Al0.6875Ga0.3125Sb/GaAs0.125Sb0.875 on GaAs0.4375Sb0.5625(110) by ML-HSE06 + spin-orbit coupling (remark: this method failed a lab check) → valence band lineup (Al0.6875Ga0.3125Sb measured from GaAs0.125Sb0.875) -0.2 eV
FeGa2Se3S(1-12) surface in P1 by ML-r2SCAN meta-GGA → surface energy γ 0.5 J/m^2
a-Si29.3Zr6.2B3.1O33.2N28.3 by ML-r2SCAN with HSE06's shift (remark: a learned potential made the glass; this method failed a lab check) → predicted Tauc-plot optical bandgap 3.8 eV
F-43m BAs(110) on Fm-3m SnTe(100) by ML-r2SCAN+rVV10 with HSE06 band edges → valence band lineup (BAs measured from SnTe) -0.6 eV
LiSrYS3 in P21/m by ML-r2SCAN meta-GGA → CBM effective mass 0.5 m₀
TiPd5 in Cmmm by ML-r2SCAN meta-GGA → plasma frequency ωp 4.0 eV
MnW deposited on amorphous Al2O3 by ML-r2SCAN meta-GGA (remark: a learned potential made the glass) → unrelaxed work of separation 2.5 J/m^2
amorphous Sb39Se61 by ML-r2SCAN+D3 (remark: a learned potential made the glass) → formation energy E_f -0.2 eV/atom